Surrogate-model predictions

{"formula": "Tl(0001) on AlF3(11−20) (rhombohedral trifluoride structure)", "xc": "ML-predicted r2SCAN+rVV10", "remark": "this method failed a lab check: a work of adhesion's change between two substrates", "ideal work of separation [J/m2]": 0.3}